* Li3TmBi2S6 (space group C2/m, no. 12): ML-r2SCAN shifted to the HSE06 gap + SOC direct absorption onset at α = 1 μm⁻¹ 2.30 eV
* C12H15Br3 (space group P-1, no. 2): ML-r2SCAN+rVV10 shifted to the HSE06 gap direct absorption onset at α = 1 μm⁻¹ 4.94 eV
* Na3MgCr2O6 (space group P-1, no. 2): ML-r2SCAN shifted to the HSE06 gap direct absorption onset at α = 1 μm⁻¹ 2.06 eV
* TlLaSn3Se5 (space group R3m, no. 160): ML-r2SCAN shifted to the HSE06 gap direct absorption onset at α = 1 μm⁻¹ 1.24 eV